TiVBiN (space group P-1) / an ML model of the bands' velocities (r²SCAN, with PBEsol's spin-orbit correction) / plasma energy in r2SCAN 3.26 eV
SnBiTe5Pb3 (space group P4/mmm, tetragonal) / ML-r²SCAN / plasma frequency 3.42 eV
Sc2RhPtIn4 (space group I-42m) / ML-r²SCAN / plasma frequency 3.54 eV
Ca2Ta4GeP3 (space group P-4m2, tetragonal) / ML-r²SCAN / plasma frequency 3.33 eV
Sc3Nb2C4 (space group P1, triclinic) / ML-r²SCAN / plasma frequency 2.37 eV
Sr2MnCrN4 (space group Pmmn) / ML-r²SCAN / plasma frequency 0.85 eV
Rb2NpIr3O12 (space group R-3m) / ML-r²SCAN / plasma frequency 1.61 eV
Ti2Co3Ge2 (space group R3m) / ML-r²SCAN / plasma frequency 1.66 eV
Ti6Al12GaCu (space group P-3m1, trigonal) / ML-r²SCAN / plasma frequency 2.84 eV
Mg4Fe8Co8Pt3S3 (space group P-1, triclinic) / ML-r²SCAN / plasma frequency 2.76 eV
CrW (space group Cmmm, orthorhombic) / an ML model of the bands' velocities (r²SCAN, with PBEsol's spin-orbit correction) / plasma energy in r2SCAN 5.43 eV
Sc2Ti4Si3C3 (space group C2/c, monoclinic) / ML-r²SCAN / plasma frequency 3.05 eV
Sc8Fe7Ge12Rh7 (space group Im-3m, cubic) / ML-r²SCAN / plasma frequency 1.69 eV
Ti4SiC2Se (space group Cm, monoclinic) / ML-r²SCAN / plasma frequency 3.09 eV
Y4PdRh3 (space group R3, rhombohedral) / ML-r²SCAN / plasma frequency 3.16 eV
ZrTa2Zn (space group P4mm, tetragonal) / ML-r²SCAN / plasma frequency 4.56 eV
Ca9MgAl3Sn2 (space group I41md, tetragonal) / ML-r²SCAN / plasma frequency 1.82 eV
Y3Ti2B5Rh5N5 (space group P4/nmm, tetragonal) / ML-r²SCAN / plasma energy in r2SCAN 3.43 eV
W2MnGe2 (space group Immm, orthorhombic) / ML-r²SCAN / plasma frequency 3.19 eV
Ba3InGa3 (space group C2/m, monoclinic) / ML-r²SCAN / plasma frequency 1.98 eV
HfAgGaCu (space group Pmmm, orthorhombic) / ML-r²SCAN / plasma frequency 5.26 eV
SrAg3Au2 (space group P4/nmm, tetragonal) / ML-r²SCAN / plasma frequency 5.19 eV
LaIrCu4 (space group Cmmm) / ML-r²SCAN / plasma frequency 4.08 eV
Sc3Cu8Ag (space group P3m1, trigonal) / ML-r²SCAN / plasma frequency 3.16 eV